These calculated values have been blurred a little, so none is exact

- diamond-cubic Ge (Fd-3m), interstitial F next to interstitial O: approximate HSE06 E_bind for neutral pair from neutral constituents (isolated defects minus complex) 0.64 eV
- sapphire (Al2O3), complex formed by a substitutional C impurity at the O site and the H interstitial: approximate HSE06 (remark: C_O–H_i(+7) may not be converged; C_O–H_i(+5) may not be converged; the host may rearrange around C_O–H_i(+5)) (7+/5+) level relative to the valence band maximum 0.39 eV